Estimates, from a fitted model

Each compound, then its ML-estimated hardness [GPa]
TmCa2, 0.60
SrTe2, 1.7
Rb2MgC5O12, 3.1
HfCu5Sb2, 3.6
Nd2Er2Ti3O12, 9
K2HfI6 [No. 225], 0.64
CaB5.96H0.04, 26